Task: estimate the ML-r²SCAN result for hexagonal Ba<sub>3</sub>Ta<sub>6</sub>Ge<sub>4</sub>O<sub>26</sub> in P-62m (at 300 kelvin).
Answer: phonon frequency below which 50% of the heat is carried 52 cm^-1

Q: What does ML-r²SCAN+U and HSE06 give for monoclinic SrBFeSnO<sub>6</sub> in Pc?
A: The elastic modulus c<sub>33</sub> is 225 GPa.

Task: estimate the ML-r²SCAN with HSE06 band edges result for a boron substitutional on sulfur (B<sub>S</sub>) in tetragonal ordered CuIn<sub>0.5</sub>Ga<sub>0.5</sub>S<sub>2</sub> in I-4 (at the chemical potential limit most favorable to the defect) (remark: further charges may be stable).
Answer: formation energy at the VBM for charge state 0 2.8 eV

Task: estimate the ML-r²SCAN result for a neutral vacant silicon site (Va<sub>Si</sub>) in trigonal Mn<sub>5</sub>Si in P-3m1 (under silicon-rich conditions).
Answer: unrelaxed defect formation energy 2.8 eV

Q: What does ML-r²SCAN give for monoclinic Ca<sub>8</sub>Al<sub>2</sub>Zn in Cm?
A: The cohesive energy of the solid is 2.4 eV atom⁻¹.

Q: What does ML-r²SCAN+rVV10 give for TaSe4 in C2/c?
A: The volumetric mass density is 6.6 g/cm^3.

Task: estimate the ML-r²SCAN result for cubic Hf<sub>6</sub>Au<sub>7</sub>Rh<sub>16</sub> in Fm-3m.
Answer: interband part of Im ε(ω) at a photon energy of 0.75 eV 74

Task: estimate the ML-r²SCAN result for Ca2MgIn7 in P-4m2.
Answer: elastic modulus c<sub>44</sub> 17 GPa

Task: estimate the ML-r²SCAN result for SrAsF7 in P21/m.
Answer: electronic polarizability α<sub>e</sub> 8 Å³ per formula unit

Q: What does ML-r²SCAN give for tetragonal Zr<sub>2</sub>RuPtSb<sub>2</sub> in I-42d?
A: The refractive index n is 4.0.

Task: estimate the ML-r²SCAN result for tetragonal YSeS in P4/nmm.
Answer: interband part of Im ε(ω) at a photon energy of 5 eV 9

Task: estimate the ML-r²SCAN result for tetragonal MgAu<sub>4</sub> in I4/m.
Answer: Poisson's ratio ν 0.39